Surrogate-model predictions

tetragonal rutile SnO2, Cd-F pair (Cd(Sn)–F(O)) by ML-estimated HSE06 -> E_b (energy cost of separating the pair) for Cd(Sn)′ + F(O)^• -> (Cd(Sn)-F(O))^× 1.15 eV
hexagonal La2O3 [P-3m1], Br-P pair (Br(O)–P(La)) by estimated HSE06 -> E_b (energy cost of separating the pair) for neutral pair from neutral constituents 1.25 eV
InGaZnO4 [P2/m], Ba on Ga's site next to Zn on Ga's site, an ordered alloy by ML-HSE06 -> E_b (energy cost of separating the pair) for Ba(Ga)^• + Zn(Ga)^× -> (Ba(Ga)-Zn(Ga))^• 0.45 eV
HfZrO4 (hafnium zirconium oxide) [Pc], In-Mn pair (In(Zr)–Mn(Hf)), compositionally ordered alloy by ML-estimated HSE06 -> E_b (energy cost of separating the pair) for Fermi energy at the conduction band edge -0.35 eV
cubic Sc2O3, Ca-Cr pair (Ca(Sc)–Cr(i)) by estimated HSE06 -> E_b (energy cost of separating the pair) for Ca(Sc)′ + Cr(i)^•• -> (Ca(Sc)-Cr(i))^• 0.83 eV
zircon-type ZrSiO4, Cd-C pair (Cd(Si)–C(i)) by surrogate HSE06 -> E_b (energy cost of separating the pair) for Cd(Si)′′ + C(i)^•••• -> (Cd(Si)-C(i))^•• 3.79 eV
molybdenite (MoS2) [P63/mmc], Zr-C pair (Zr(Mo)–C(i)) by surrogate HSE06 -> E_b (energy cost of separating the pair) for Zr(Mo)′′ + C(i)^•• -> (Zr(Mo)-C(i))^× 2.11 eV
HfO2 (hafnium oxide) [Pca21], Al-In pair (Al(Hf)–In(Hf)) by estimated HSE06 -> E_b (energy cost of separating the pair) for neutral pair from neutral constituents 1.24 eV
4H-SiC, Pt-O pair (Pt(Si)–O(i)) by estimated HSE06 -> E_b (energy cost of separating the pair) for neutral pair from neutral constituents 1.06 eV
bixbyite In2O3 [Ia-3], Ag-N pair (Ag(In)–N(O)) by ML-HSE06 -> E_b (energy cost of separating the pair) for Ag(In)^× + N(O)^••• -> (Ag(In)-N(O))^••• 3.4 eV
β-Si3N4 [P63/m], B-C pair (B(Si)–C(Si)) by estimated HSE06 -> E_b (energy cost of separating the pair) for B(Si)′ + C(Si)′′ -> (B(Si)-C(Si))′′′ -0.6 eV
diamond-cubic Ge [Fd-3m], C on Ge's site next to interstitial Ge by ML-HSE06 -> E_b (energy cost of separating the pair) for neutral pair from neutral constituents 1.18 eV
α-quartz SiO2, P-S pair (P(Si)–S(O)) by estimated HSE06 -> E_b (energy cost of separating the pair) for P(Si)^• + S(O)^• -> (P(Si)-S(O))^•• -1.28 eV
argutite (GeO2), Ge-Cl pair (Ge(O)–Cl(i)) by ML-predicted HSE06 -> E_b (energy cost of separating the pair) for Ge(O)′′ + Cl(i)^• -> (Ge(O)-Cl(i))′ 2.16 eV
h-BN [P63/mmc], In-Si pair (In(B)–Si(B)) by ML-HSE06 -> E_b (energy cost of separating the pair) for Fermi energy at the valence band edge -0.03 eV
ceria (CeO2) [Fm-3m], Ge on Ce's site next to interstitial H by surrogate HSE06 -> E_b (energy cost of separating the pair) for Ge(Ce)^× + H(i)^• -> (Ge(Ce)-H(i))^• 0.7 eV
baddeleyite (ZrO2), Mo-N pair (Mo(Zr)–N(i)) by ML-estimated HSE06 -> E_b (energy cost of separating the pair) for Mo(Zr)^•• + N(i)^• -> (Mo(Zr)-N(i))^••• -0.07 eV
cubic ZnS, Ca-H pair (Ca(Zn)–H(i)) by estimated HSE06 -> E_b (energy cost of separating the pair) for neutral pair from neutral constituents 0.2 eV
wurtzite ZnO [P63mc], Na on Zn's site next to Zr on Zn's site by ML-HSE06 -> E_b (energy cost of separating the pair) for Fermi energy at mid-gap 1.06 eV
θ-Al2O3 [C2/m], Be on Al's site next to a vacancy of Al by estimated HSE06 -> E_b (energy cost of separating the pair) for neutral pair from neutral constituents 0.63 eV
zinc-blende GaAs [F-43m], Ca on Ga's site next to S on As's site by ML-HSE06 -> E_b (energy cost of separating the pair) for neutral pair from neutral constituents 2.17 eV
zinc-blende SiGe [F-43m], B on Si's site next to Se on Ge's site, an ordered alloy by estimated HSE06 -> E_b (energy cost of separating the pair) for B(Si)′ + Se(Ge)^•• -> (B(Si)-Se(Ge))^• 0.81 eV
InP (indium phosphide), P-F pair (P(In)–F(i)) by estimated HSE06 -> E_b (energy cost of separating the pair) for P(In)^× + F(i)′ -> (P(In)-F(i))′ 0.51 eV
GaSb (gallium antimonide), Al-Ca pair (Al(Ga)–Ca(Ga)) by ML-HSE06 -> E_b (energy cost of separating the pair) for Al(Ga)^× + Ca(Ga)′ -> (Al(Ga)-Ca(Ga))′ 0 eV
AlN (aluminum nitride), Sc-Mn pair (Sc(Al)–Mn(i)) by estimated HSE06 -> E_b (energy cost of separating the pair) for Sc(Al)^× + Mn(i)^••• -> (Sc(Al)-Mn(i))^••• 0.23 eV
cubic Y2O3 [Ia-3], Mn on Y's site next to a vacancy of Y by ML-predicted HSE06 -> E_b (energy cost of separating the pair) for Fermi energy at mid-gap 0.15 eV
2H-WSe2 [P63/mmc], La on W's site next to interstitial Se by ML-predicted HSE06 -> E_b (energy cost of separating the pair) for neutral pair from neutral constituents 0.46 eV
rutile (TiO2), Cu-Cl pair (Cu(Ti)–Cl(i)) by surrogate HSE06 -> E_b (energy cost of separating the pair) for Fermi energy at mid-gap 0.75 eV
tungstenite (WS2) [P63/mmc], In-Nb pair (In(W)–Nb(W)) by ML-predicted HSE06 -> E_b (energy cost of separating the pair) for In(W)′ + Nb(W)′ -> (In(W)-Nb(W))′′ -0.59 eV
monoclinic Ga2O3, Mo-vacancy pair (Mo(Ga)–V(Ga)) by estimated HSE06 -> E_b (energy cost of separating the pair) for Fermi level at the host's own trapped hole's level -1 eV
CaF2 (calcium fluoride) [Fm-3m], B-H pair (B(Ca)–H(i)) by ML-predicted HSE06 -> E_b (energy cost of separating the pair) for neutral pair from neutral constituents 5.17 eV
tetragonal SrTiO3, Be-Ni pair (Be(Ti)–Ni(Ti)) by ML-predicted HSE06 -> E_b (energy cost of separating the pair) for Fermi energy at the conduction band edge -0.16 eV